# Properties predicted by machine learning for possibly hypothetical materials

crystal, space group, theory, remark, result
amorphous SiO2/HfO2 with an oxide layer of 75% Ba and 25% Al, -, ML-r²SCAN, a learned potential made the glass; this method failed a lab check; the HfO2 is largely crystalline, threshold-voltage change (ΔV_TH) -1.076 V
VSi₂/O-terminated diamond(100) Schottky contact, -, ML-r²SCAN, -, γ_int -1.86 J/m2
As₂O₃Zr₃(110) slab, "Cmcm, #63", ML-RPBE, -, adsorption energy of atomic hydrogen at the GGA-RPBE level 0.22 eV
BeBr₆Pt, "P1, #1", ML-r²SCAN, -, m_e* 2.73 mₑ
melt-quenched amorphous Si₂₃Ge₂₄S₂₁Se₃₂, -, ML-r2SCAN+rVV10, a learned potential made the glass, ρ 3.40 g cm⁻³
I in the Au matrix (T = 600 K), -, ML-r²SCAN, -, grain boundary segregation free energy -0.69 eV
CsSn₂, "Pa3̄, #205", ML-r2SCAN+rVV10, -, rigidity modulus 7.0 GPa
"junction between Hg₀.₅Cd₀.₅S₀.₈₁₂₅Te₀.₁₈₇₅ and AlP, strained to GaSb (001)", -, ML-HSE06 with spin–orbit coupling, this method failed a lab check, valence band offset E_v(Hg₀.₅Cd₀.₅S₀.₈₁₂₅Te₀.₁₈₇₅) − E_v(AlP) -0.17 eV
Mg₂ZnZr(101) slab, "P4mm, #99", ML-r²SCAN, -, γ_surf 1.27 J/m2
Ag(100)/monolayer GaSe, -, ML-r2SCAN+rVV10, -, unrelaxed separation energy per unit area 0.52 J/m2
HoTiTaO6, Pmn21, ML-HSE, -, ΔE_f -3.34 eV per atom
Fe₅Rh₃Ta₆ThZn, "P4/mmm, #123", ML-r²SCAN, -, rigidity modulus 70 GPa